Estimates, from a fitted model

Columns: ML-estimated room-temperature thermal conductivity [W/(m K)]; ML-estimated heat of formation [eV per atom]; ML-estimated volume per atom [Å³]; ML-estimated characteristic Debye temperature [kelvins]; ML-estimated bulk modulus K [GPa]
Ba₂EuSb₂ 1.30 -1.3 41 167 31.1
Li3TlF6 1.94 -2.7 11.1 344 50
SrSnBiS3F 0.73 -1.5 24 220 39.0
Na₀.₂K₁.₈Mg₂S₃O₁₂ 1.97 -2.2 12.9 455 46.1
GaPSe4 2.03 -0.41 26 197 25.0
tetragonal As₂Ru₃ (P4/m, #83) 6.3 -0.23 14.5 345 207
orthorhombic technetium tetrafluoride (Pbca, #61) 2.73 -2.3 13.1 283 26.7
Ni₆O₁₇Pr₂Zr₄ 3.17 -2.7 11.4 526 175
Zn0.94Be0.06Se 6.9 -0.9 22 281 67
Cd₀.₉Ba₀.₁Te 1.09 -0.63 34 153 38.1
AgGdPd₃Rb₂Se₆ 0.74 -0.9 25 181 37.4
F₆PRb 1.50 -3.0 15.0 202 12.9
Si3P4 12.0 -0.23 19.0 494 69
Mg₀.₀₁Zn₀.₉₉O 29.5 -1.8 12.1 425 141
FeSnTe₃ 1.51 -0.21 28 162 28.2
CuS₂Sn 1.46 -0.46 21 255 52
Na2ZrOsS5 1.40 -1.2 21 251 46.8
Sc₀.₈Yb₁.₂Si₂O₇ 4.39 -3.5 12.1 543 157
CaLa₂O₄ 2.35 -3.6 15.8 393 100
AgRhSeO 2.58 -0.51 15.7 209 102
LiGd(SeO3)2 1.66 -2.0 13.9 317 54
GeS0.12Se0.88 1.33 -0.28 23 227 36.4
F₈Li₂RhY 1.76 -3.1 11.8 395 63
Cd₂MgSb₂ 1.27 -0.24 27 182 42.8